According to ML-r²SCAN+rVV10, a-Al0.84La0.1Si0.06O1.53 (remark: a learned potential made the glass) has a formation energy of -3.28 eV per atom.

According to ML-HSE06, amorphous Sb25Te13As62 (remark: a learned potential made the glass) has an estimated band gap (tail states excluded) of 1.36 eV.

At the ML-r²SCAN+rVV10 with HSE06 band edges level, a Nb2CS2 contact to 1L hafnium diselenide (remark: this method failed a lab check) shows a barrier height ΦBn of 0.88 eV.

According to ML-r²SCAN, quasi-harmonic to first order, BLaN3PdSc3 [P4/nmm] has a r²SCAN orientation-averaged coefficient of linear thermal expansion at 300 K of 8.9 ×10⁻⁶ K⁻¹.

At the ML-r²SCAN+rVV10 with HSE06 band edges level, Ni(111) on SrO(001) (rock salt structure) shows a barrier height ΦBn of 2.36 eV.

According to ML-r²SCAN+D4, N3Th4 [R-3m] has an estimated band gap of 0.00 eV.

At the ML-r2SCAN level, a dilute Ru solute in Al [P63/mmc] shows a solution energy E_sol (elemental solute reference) of -1.83 eV.

According to ML-r²SCAN+rVV10, Sn(100) on GeO2(0001) (quartz structure) (remark: this method failed a lab check) has an interfacial cleavage energy of 0.31 J/m².

At the ML-r²SCAN with HSE06 band edges level, the LaZn4/4H-SiC (0001) metal-semiconductor junction (remark: this method failed a lab check) shows a barrier height ΦBn of 1.16 eV.

According to ML-r2SCAN, Nb3MnTc4 [Pmmm] has a Drude plasma frequency of 4.45 eV.

According to ML-r²SCAN+rVV10 with HSE06 band edges, N on O's site in Sn2O3 [R-3] (in the growth that favours it most) (remark: further charges may be stable) has a formation energy (EF = Eg/2) of 1.45 eV.

At the ML-r2SCAN level, CuRh2V [Fm-3m] shows a shear modulus G of 82 GPa.